compound  symmetry  method  remark  result
Co$_{5}$As$_{4}$  I4/m  ML-DFT (r2SCAN)  -  elastic constant (C33) 223 GPa
Pr4AlCr30Fe2  P1  ML-DFT (r2SCAN)  4f moments left out  size of the spin polarisation at Fermi level 2 %